ML estimates for known or invented materials:

* TiNbNiPt₂Au₈ [C2/m]: ML-r²SCAN net spin moment 0.000 Bohr magnetons per atom
* Co₅₃W₁₇H₃₀ glass (at.%, 2.247 g/cc): ML-r2SCAN with HSE06's shift (remark: a learned potential made the glass; this method failed a lab check) refractive index n at λ = 633 nm 2.535
* Rb₂FeV₂O₆Br₂ [Cm]: ML-r²SCAN birefringence Δn 0.150
* strontium hafnium zirconium oxide (Sr₃HfZr₂O₉) [P3̄m1]: ML-r²SCAN DOS effective mass md* of the conduction band 1.37 mₑ
* bismuth samarium telluride (Bi₄SmTe₇) [Cm]: ML-r2SCAN+rVV10 electronic density of states at the Fermi level N(EF) 0.388 per eV per atom
* Ga8Ir6Pt16Rh3 [Pca21]: ML-r²SCAN ρλ 18.4 ×10⁻¹⁶ Ω m²
* Th3Ta2NbRh3 [P21/m]: ML-r²SCAN DOS at EF 0.72 per eV per atom
* Cs2ZrBr4Cl2 [C2/m]: ML-r2SCAN+rVV10 shifted to the HSE06 gap Δn at 589 nm 0.069
* BiNb3S6 [R-3c]: ML-HSE density ρ 5.42 g/cm³
* Ni₄AlIn intermetallic [Pmc2₁]: ML-r²SCAN shear wave velocity 2.79 km/s
* RbCsZrF6 [P-31c]: ML-r²SCAN atomization energy per atom 5.07 eV/atom
* calcium iridium silicide (Ca₃Ir₄Si₁₆) [Pmmm]: ML-r²SCAN volume-normalised absorption cross-section of a small spherical particle in water over 400–700 nm 11.0 μm²/μm³